Values estimated by a neural network

Q: What does ML-r2SCAN+rVV10 with HSE06 band edges give for the Nb_Mo defect in WMoS4 (space group P-6m2) (remark: further charges may be stable)?
A: The (−/0) defect level above the top of the valence band is 0.08 eV.

Task: estimate the ML-r2SCAN+rVV10 result for RuClF3 (space group Cmmm).
Answer: conduction-band effective mass 8.7 m_0

Q: What does ML-HSE06 give for the F_Te defect in Cs2Te3 (space group Cmc21) (remark: further charges may be stable)?
A: The (0/+) defect level above the top of the valence band is 0.55 eV.

Q: What does ML-r²SCAN give for FeCr2 (space group Fd-3m)?
A: The ρ(300 K) is 45.6 μΩ cm.

Q: What does ML-r2SCAN+rVV10 give for amorphous Fe49Mg30Mo13Si8 oxynitride with 25% N (remark: a learned potential made the glass)?
A: The E_form is -1.97 eV per atom.

Task: estimate the ML-r²SCAN result for Y6MgCu8PtRh2 (space group Imm2).
Answer: free-carrier plasma frequency 3.32 eV

Q: What does ML-r2SCAN+rVV10 give for R-3 La4Ti3O12(10-14) on Pm-3m CsCl(110) (remark: this method failed a lab check)?
A: The separation work is 0.68 J/m2.

Q: What does ML-r²SCAN give for Ir12PtGe3 (space group Pmmm)?
A: The predicted VBM–CBM gap is 0.00 eV.

Q: What does ML-r2SCAN+rVV10 with HSE06 band edges give for CoSi2(111) (Fm-3m)/AlInP2(001) (P-4m2) [zincblende (100)] (remark: this method failed a lab check)?
A: The barrier height ΦBn is 1.19 eV.

Task: estimate the ML-r²SCAN result for Ni4GaAl3 (space group P-3m1).
Answer: rigidity modulus 77 GPa

Q: What does ML-r2SCAN+rVV10 give for a-Zr20.4Al7.3Hf6.9O65.5 (remark: a learned potential made the glass)?
A: The material density is 5.99 g cm⁻³.

Q: What does ML-r²SCAN give for BiSc2O5 (space group P21/c) (remark: without LO-TO splitting)?
A: The ω_max(Γ) is 665 cm^-1.

Task: estimate the ML-r²SCAN result for Ta and Hf on each other's sites in HfTa3 (space group Fm-3m) (charge: 0).
Answer: close anti-site pair energy -0.07 eV

Task: estimate the ML-r2SCAN+rVV10 result for Cu(001) in contact with LiYF4(101) (remark: this method failed a lab check).
Answer: ideal work of separation (W_sep) 0.46 J/m2

Q: What does ML-r²SCAN give for PtAuInBi (space group P-6m2)?
A: The free-carrier plasma frequency is 5.49 eV.

Q: What does ML-r²SCAN give for Ba3Ti deposited on amorphous Al2O3 (remark: a learned potential made the glass; this method failed a lab check)?
A: The effective workfunction Φ_eff is 3.27 eV.

Task: estimate the ML-r2SCAN+rVV10 result for P6/mmm ThNi2(0001) on I41/amd BaCu2O2(001) (remark: this method failed a lab check).
Answer: separation work 2.39 J/m2

Q: What does ML-r2SCAN+rVV10 with HSE06 band edges give for NaYS2(10-14) (R-3m) on Cu3NbS4(110) (P-43m)?
A: The VBO (film relative to the substrate) is -0.66 eV.

Q: What does ML-TASK give for Pa2Bi2TeI9 (space group P63mc)?
A: The predicted VBM–CBM gap is 0.73 eV.

Task: estimate the ML-r2SCAN+rVV10 result for TaN(11-20) (P-62m)/Ba2In2O5(100) (Ima2) (remark: this method failed a lab check).
Answer: separation work 2.04 J/m2

Task: estimate the ML-HSE06 + SOC result for GaSb0.3125As0.6875/GaSb, pseudomorphic on GaAs0.375Sb0.625(001) (remark: this method failed a lab check).
Answer: VBO (first layer relative to the second layer) -0.39 eV

Q: What does ML-r2SCAN+rVV10 give for Rb2PtCl6(111) (Fm-3m)/ZrO2(001) (P42/nmc) (remark: this method failed a lab check)?
A: The separation work is 0.31 J/m2.

Task: estimate the ML-HSE06 result for N10H10Br6OZr (space group P-1).
Answer: predicted VBM–CBM gap 3.77 eV

Q: What does ML-r2SCAN+rVV10 with HSE06 band edges give for the As_Te defect in Al2Te5 (space group C2/m) (Δμ at the growth limit of lowest defect ΔHf) (remark: further charges may be stable)?
A: The ΔHf (EF = E_VBM + Eg/2) is 0.44 eV.

Task: estimate the ML-r2SCAN+D4 result for the (0001) surface of PdS2 (space group P-3m1).
Answer: work function Φ 5.59 eV

Task: estimate the ML-r2SCAN, quasi-harmonic to first order result for MnTi2B3 (space group P-3m1).
Answer: r²SCAN orientation-averaged coefficient of linear thermal expansion at 300 K 6.7 ×10⁻⁶ K⁻¹

Q: What does ML-r²SCAN give for KNbO3 (space group R3m)?
A: The static dielectric constant κ is 34.0.

Task: estimate the ML-r²SCAN result for the interface between Cu and β-Ga2O3(100).
Answer: interface energy per unit area 1.79 J/m2

Q: What does ML-r²SCAN give for a-Ga32Al12.4O33.3N22.2 (remark: a learned potential made the glass)?
A: The predicted bandgap with tail states is 2.44 eV.

Task: estimate the ML-r2SCAN+rVV10 result for amorphous Sc75Zr14Y11 oxynitride with 47% N (remark: a learned potential made the glass).
Answer: E_form -2.79 eV per atom

Q: What does ML-r²SCAN give for largely disordered Pt3La deposited on amorphous ZrO2, with 4.5 interfacial O atoms per nm² (remark: a learned potential made the glass)?
A: The work per unit area to separate the interface without relaxation is 3.45 J/m2.

Task: estimate the ML-r²SCAN result for a neutral P vacancy in CdP8N14 (space group Cmce) (P-rich).
Answer: defect formation energy 7.31 eV